Estimates from a network trained on simulations for possibly hypothetical materials (not first-principles results):

Crystal; Symmetry; Functional; Surface energy [J/m2]
Cr4Ni4B9C(001) slab; Cm; ML-PBEsol; 2.29